Machine-learning estimates, not calculations

monoclinic HfO2, complex of As in place of one Hf atom and substitutional Te on the O sublattice by ML-HSE06 → binding energy of the pair in charge state +5 0.68 eV
3C-SiC, complex of a F atom occupying a Si site and a V_Si vacancy by estimated HSE06 → charge-conserving binding energy for F_Si(0) + v_Si(-1) → F_Si–v_Si(-1) 2 eV